Compound & Symmetry & Functional & Bulk resistivity at room temperature [μΩ-cm] \\
\hline
Fe2Al3 & P-31m & ML-r²SCAN & 44.7 \\
Fe$_{3}$Te$_{4}$ & P$\bar{3}$ & ML-PBEsol + spin-orbit coupling & 121 \\
ZrTa2Si & Cmcm & ML-r²SCAN & 32.6 \\
CoIr$_{2}$ & C2/m & ML-r²SCAN & 19.4 \\
La$_{4}$MnVFe$_{2}$ & P$\bar{4}$2m & ML-PBEsol & 130 \\
Hf$_{2}$Ta$_{2}$C$_{3}$ & C2/m & ML-r²SCAN & 19.0 \\
Mg$_{2}$Mn$_{2}$AlInNi$_{2}$ & I4/mmm & ML-r²SCAN & 23.3 \\
YNiAuIn & F-43m & ML-PBEsol + spin-orbit coupling & 34.1 \\
Li$_{8}$Ca$_{2}$Ce$_{3}$Ag$_{12}$ & I4/m & ML-r²SCAN & 48 \\
orthorhombic AlBiMg6 & #38 & ML-r²SCAN & 16.4 \\
Ca$_{5}$MgGa$_{6}$ & Immm & ML-r²SCAN & 28.5 \\
Ba$_{3}$Sb$_{2}$Ge & P6$_{3}$/mmc & ML-PBEsol + spin-orbit coupling & 105 \\
La3Cu4Ge4 & Immm & ML-r²SCAN & 39.7 \\
Y$_{3}$B$_{4}$O & R$\bar{3}$m & ML-PBEsol & 24.1 \\
trigonal NSc4Se2Si & #149 & ML-r²SCAN & 44.9 \\
ThAs & Fm-3m & ML-PBEsol + spin-orbit coupling & 14.8 \\
Ag5Ga7 & C2/m & ML-PBEsol & 15.7 \\
La$_{6}$PtTe$_{5}$ & C2/m & ML-r²SCAN & 101 \\
LaPtAs & Cmmm & ML-PBEsol + spin-orbit coupling & 72 \\
LiEuS$_{2}$ & R$\bar{3}$m & ML-PBEsol & 73 \\
Na$_{3}$Tb$_{3}$Cr$_{2}$N$_{4}$ & Immm & ML-r²SCAN & 32.6 \\
palladium diselenide (PdSe$_{2}$) & P$\bar{3}$m1 & ML-r²SCAN & 32.2 \\
La$_{2}$As$_{3}$S & P2$_{1}$/m & ML-r²SCAN & 51 \\
Ru2In3 & I4/mmm & ML-r²SCAN & 15.5 \\
Ta$_{6}$CN$_{5}$ & C2/m & ML-r²SCAN & 29.5 \\
La$_{4}$Zn$_{3}$Ga$_{3}$Ni$_{2}$ & P4mm & ML-r²SCAN & 116 \\
Ti7V6 & R-3m & ML-PBEsol & 199 \\
Y$_{2}$HfGa$_{3}$SnPd$_{2}$ & Imm2 & ML-r²SCAN & 49 \\
ScPt & Pm$\bar{3}$m & ML-r²SCAN & 12.6 \\
RhSiGe & P4/nmm & ML-PBEsol & 29.1 \\
Mn$_{2}$IrTe$_{6}$ & P$\bar{3}$1m & ML-r²SCAN & 90 \\
La$_{2}$IrPdGe$_{4}$ & Amm2 & ML-PBEsol + spin-orbit coupling & 37.5 \\